Neural-network predictions for possibly hypothetical materials (not simulated directly).

With ML-HSE06 with spin–orbit coupling, we obtain for the MgSTe (Te fraction 0.6875)/GaSb heterojunction, pseudomorphic on GaAs<sub>0.3125</sub>Sb<sub>0.6875</sub>(001) (remark: this method failed a lab check) an electron barrier from the first layer into the second of -0.38 eV. Calculations on La3GdO6 [Immm] with ML-r²SCAN yield an estimated band gap of 3.78 eV. With ML-r²SCAN, we obtain for the AgYSi (10-10) surface [P6<sub>3</sub>/mmc] a work function of 3.12 eV. Calculations on the MgNa<sub>2</sub>Cl<sub>4</sub> (201) surface [Cmmm] with an ML model of the study of adsorption in HSE06+D4 (starting from r2SCAN's structures) yield an adsorption energy of O by HSE06+D4 of 2.59 eV. Calculations on Zr<sub>2</sub>Ti<sub>2</sub>VGeRu [P3] with ML-r²SCAN yield an estimated band gap of 0.00 eV. With an ML model of a dielectric-dependent hybrid with spin–orbit coupling, we obtain for the β-AlIn<sub>0.25</sub>Ga<sub>0.75</sub>O<sub>3</sub>/β-(Al<sub>0.75</sub>In<sub>0.25</sub>)<sub>2</sub>O<sub>3</sub> heterojunction, pseudomorphic on β-Ga<sub>2</sub>O<sub>3</sub>(−201) (remark: this method failed a lab check) a hole barrier from the first layer into the second of -0.01 eV. Calculations on MoCeN<sub>2</sub> [Pnma] with ML-TASK yield an estimated band gap of 0.00 eV. Calculations on the (010) surface of ZnSnN2 [Pna21] (from the bulk band edges) with ML-r²SCAN yield an ionization energy of 5.70 eV. Calculations on Sr<sub>2</sub>Mn<sub>3</sub>H<sub>4</sub>P<sub>4</sub>O<sub>12</sub> [R-3m] (T = 300 K) with ML-r2SCAN+U yield an isotopically pure lattice thermal conductivity of 2.21 W/(m K). With ML-r2SCAN+rVV10, we obtain for Li<sub>7</sub>SbS<sub>2</sub> [Imm2] a shear modulus of 29.2 GPa. Calculations on MnSrBaSe<sub>3</sub> [Pnma] with ML-r2SCAN+rVV10 yield a hole mass of 3.7 m_e. With ML-r²SCAN, we obtain for amorphous Zr–B–O–N (33.1 at.% Zr, 2.1 at.% B, 55.7 at.% O and 9.1 at.% N) (remark: a learned potential made the glass) a static dielectric constant of 24.9. With ML-r2SCAN with HSE06 band edges, we obtain for Cu on Zn's site in Ca3Zn3Te2O12 [Ia-3d] (in the growth that favours it most) (remark: further charges may be stable) a formation energy with Fermi level in mid gap of 0.34 eV. Calculations on NiIrB [Fdd2] with ML-PBEsol with spin–orbit coupling yield a phonon-limited resistivity at 300 K of 54 μΩ cm. Calculations on amorphous CoNbB (atomic ratio Co:Nb:B = 61:14:25) with ML-r²SCAN (remark: a learned potential made the glass) yield a density of 8.29 g/cm³. Calculations on Ba4Cd2SbAsP2 [P-3m1] with ML-r2SCAN+rVV10 (remark: without LO-TO splitting) yield a top optical phonon of 260 cm-1. Calculations on InAs0.75P0.25/GaAs0.3125Sb0.6875 on GaSb(001) with ML-HSE06 with spin–orbit coupling (remark: this method failed a lab check) yield a hole barrier from the first layer into the second of -0.56 eV. With ML-r2SCAN+rVV10, we obtain for the (001) surface of CsThPa2O3N3 [C2/m] an ionization energy of 1.21 eV. Calculations on VIr3 on Si(111) with ML-r²SCAN yield an interface energy of -0.24 J/m². Calculations on Cr<sub>3</sub>Cs<sub>2</sub>O<sub>8</sub>F<sub>4</sub> [C2] with ML-r2SCAN+rVV10 yield a bulk modulus of 18.2 GPa. With ML-r2SCAN+rVV10, we obtain for Ca4LaTe5 [I4/mmm] an estimated band gap of 0.00 eV. Calculations on amorphous Al<sub>25.9</sub>Si<sub>8.1</sub>Li<sub>3.6</sub>Sr<sub>2.8</sub>O<sub>59.6</sub> with ML-r²SCAN (remark: a learned potential made the glass) yield a static dielectric constant of 7.6. With ML-HSE06, we obtain for WS<sub>2</sub>O<sub>7</sub> [P6<sub>3</sub>/m] an estimated band gap of 2.44 eV. Calculations on the germanium diphosphide (101) surface [Pnma] with ML-r2SCAN+D4 yield an ionization energy of 5.57 eV.